Estimates, from a fitted model

# ML-estimated bulk modulus [GPa]; ML-estimated volume per atom [Å³]; ML-estimated thermal conductivity [W/(m K)]
Y3Bi4 [I-43d] 61, 29, 8.4
NH4Ir4O6I 90, 11.5, 4.86
Ce0.8Y0.2O1.925 190, 13.3, 7.3
Ge3La 67, 22, 18.0
Ag0.92Au0.08 110, 17.0, 302
Ta4.94V0.06N6 300, 11.0, 14.1
B4HoMo [Pbam] 220, 10.5, 13.9
K3TaH8 18, 14.5, 2.22
Ta0.64Sc0.36Al3 110, 16.4, 36.2
Al0.35Ga1.65O3 [C2/m] 190, 10.3, 11.3
HoGa10.16Cu1.84 [I4/mmm] 80, 17.1, 27.8
Cr2Ga2C 130, 12.5, 7.8
C6Cl10O7 6.5, 20, 2.00
Ag5Bi3S2O5 52, 17.2, 0.51
HN0.9024C0.0576 13, 8.9, 2.44
LuMgNi4 140, 14.0, 25.5